Learned estimates of DFT results for real and hypothetical materials:

According to ML-r2SCAN+rVV10, CaAl<sub>7</sub>Te<sub>7</sub>I<sub>7</sub>Br<sub>2</sub> (R-3m) has a heat of formation of -0.8 eV atom⁻¹. According to ML-r2SCAN meta-GGA, the (001) facet of Al<sub>4</sub>O (Cmce) has an electron work function of 4.3 eV. At the ML-r2SCAN meta-GGA level, Sr<sub>9</sub>Sc<sub>10</sub>Cu<sub>6</sub>O<sub>29</sub> (P4/mbm) shows an electrical resistivity at 300 K of 81 μΩ·cm. At the ML-r2SCAN meta-GGA level, Ti<sub>6</sub>Ir<sub>5</sub>Cu (Immm) shows a heat of formation of -0.8 eV atom⁻¹. According to ML-r2SCAN meta-GGA, the (100) facet of Li<sub>3</sub>TaPd<sub>3</sub>S<sub>4</sub> (P-43m) has an E<sub>surf</sub> of 0.5 J m-2. According to an ML model of a dielectric-dependent hybrid with spin–orbit coupling, the interface of β-Ga<sub>1.25</sub>Al<sub>0.75</sub>O<sub>3</sub> with β-In<sub>0.5</sub>Al<sub>0.5</sub>GaO<sub>3</sub> on β-Ga<sub>2</sub>O<sub>3</sub>(−201) (remark: this method failed a lab check) has a conduction band lineup (β-Al<sub>0.5</sub>In<sub>0.5</sub>GaO<sub>3</sub> measured from β-Al<sub>0.75</sub>Ga<sub>1.25</sub>O<sub>3</sub>) of -0.5 eV. At the ML-r2SCAN with HSE06's shift level, amorphous Ni51Ta49 oxynitride with 9% N (remark: a learned potential made the glass; this method failed a lab check) shows a predicted E<sub>Tauc</sub> of 4.0 eV. At the ML-r2SCAN+rVV10 level, Te<sub>3</sub>Pt<sub>3</sub>Bi<sub>4</sub> (R3m) shows a shear modulus of elasticity of 22 GPa. According to ML-r2SCAN+rVV10, C<sub>14</sub>H<sub>14</sub>O<sub>7</sub>Zn (P2<sub>1</sub>) has a heat of formation of -0.5 eV atom⁻¹. According to ML-r2SCAN+rVV10 with HSE06 band edges, Ag<sub>3</sub>Sn(100) [Pmmn] on InP(111)B [F-43m] (remark: this method failed a lab check) has an n-type SBH of 0.5 eV. According to ML-r2SCAN on a learned potential's paths, V<sub>Al</sub> migration in Ca<sub>3</sub>Al<sub>6</sub>GaB<sub>2</sub> (R-3m) (path: the easiest) has a migration barrier of 0.8 eV. At the ML model of a dielectric-dependent hybrid with spin–orbit coupling level, the interface of NaTaO<sub>3</sub> with NaNbO<sub>3</sub> on NaNbO<sub>3</sub>(001) (remark: this method failed a lab check) shows a conduction band lineup (NaNbO<sub>3</sub> measured from NaTaO<sub>3</sub>) of -0.8 eV. At the ML-r2SCAN meta-GGA level, the (111) surface of Ta6RhIr (Pm-3) shows an E<sub>surf</sub> of 3.0 J m-2. According to ML-r2SCAN with HSE06 band edges, a vacancy on the magnesium sublattice in Mg<sub>2</sub>Ge<sub>2</sub>As<sub>3</sub>N (C2) (Δμ at the growth limit of lowest defect ΔH<sub>f</sub>) (remark: further charges may be stable) has a defect formation energy E^f for a mid-gap Fermi level of 2.4 eV. At the ML-r2SCAN+rVV10 on a learned potential's paths level, V<sub>Ca</sub> migration in CaO (P4/nmm) (ion charge: 2, path: the easiest) shows a migration barrier of 1.2 eV. At the ML model of a dielectric-dependent hybrid with spin–orbit coupling level, the interface of Pb<sub>0.5</sub>Sr<sub>0.5</sub>TiO<sub>3</sub> with LaSc<sub>0.5</sub>Ga<sub>0.5</sub>O<sub>3</sub> on BaZrO<sub>3</sub>(001) (remark: this method failed a lab check) shows a conduction band lineup (LaGa<sub>0.5</sub>Sc<sub>0.5</sub>O<sub>3</sub> measured from Sr<sub>0.5</sub>Pb<sub>0.5</sub>TiO<sub>3</sub>) of 2.7 eV. According to ML-r2SCAN meta-GGA, YZr<sub>2</sub>C<sub>2</sub>BrO<sub>10</sub> (C2/c) has an effective mass of holes of 7 m_0. At the ML-r2SCAN with HSE06 band edges level, oxygen-site iodine in NaZnPO<sub>4</sub> (P2<sub>1</sub>/c) (Δμ at the growth limit of lowest defect ΔH<sub>f</sub>) (remark: further charges may be stable) shows a defect formation energy E^f for a mid-gap Fermi level of 1.9 eV. According to ML-r2SCAN meta-GGA, a dilute solid solution of tin in fcc Cu has an enthalpy of solution from the pure element of 0.5 eV. At the ML-r2SCAN meta-GGA level, CoNiPdRu3Se8 (Amm2) shows a predicted bandgap of 0.0 eV. According to ML-r2SCAN meta-GGA, the (001) surface of FeRh2Ir (I4/mmm) has an E<sub>surf</sub> of 2.7 J m-2. At the ML-r2SCAN meta-GGA level, PbBe<sub>11</sub>Ti<sub>24</sub>O<sub>60</sub> (Imm2) shows a heat of formation of -3.2 eV atom⁻¹. At the ML-r2SCAN+rVV10 with HSE06 band edges level, Al(110) [Fm-3m] on Na<sub>2</sub>Te(111) [Fm-3m] (remark: this method failed a lab check) shows an n-type SBH of 0.9 eV. According to ML-r2SCAN meta-GGA, a neutral vacancy on the oxygen sublattice in PrCuO<sub>2</sub> (P6<sub>3</sub>/mmc) (O-rich) has a formation energy E<sub>f</sub> of 5.3 eV. According to ML-HSE06 hybrid DFT, CaZrO<sub>3</sub> (Pm-3m) has a heat of formation of -3.2 eV atom⁻¹. At the ML-r2SCAN meta-GGA level, Cr<sub>3</sub>Co<sub>4</sub>Ta (Im-3m) shows a bulk modulus of 203 GPa. According to ML-r2SCAN+rVV10, non-crystalline Ta<sub>15.7</sub>Ti<sub>9.6</sub>Nb<sub>3.6</sub>Si<sub>1.2</sub>O<sub>69.9</sub> (remark: a learned potential made the glass) has a Young modulus of 93 GPa. According to ML-HSE06 hybrid DFT, a N substitutional on O (N_O) in Bi2CuSbO6 (P21/c) (remark: further charges may be stable) has an E(0/1-) - E<sub>VBM</sub> of 0.7 eV. According to ML-r2SCAN meta-GGA, the (010) facet of Ti<sub>4</sub>IrN<sub>2</sub> (Cmcm) has an electron work function of 3.7 eV. At the ML-HSE06 hybrid DFT level, FrBiO3 (R-3) shows a predicted bandgap of 2.4 eV. At the ML-r2SCAN meta-GGA level, largely disordered Sc3Ir on amorphous Al2O3 (remark: a learned potential made the glass) shows a rigid work of separation of 4.3 J m-2. According to ML-DD-RSH-CAM, a vacancy on the oxygen sublattice in MoO<sub>3</sub> (R-3c) (remark: further charges may be stable) has an E(1+/0) - E<sub>VBM</sub> of 2.8 eV.